Q: What does ML-DFT (r2SCAN) give for VCu2Zn in Pm-3m?
A: The intrinsic resistivity at 300 K is 19.4 μΩ·cm.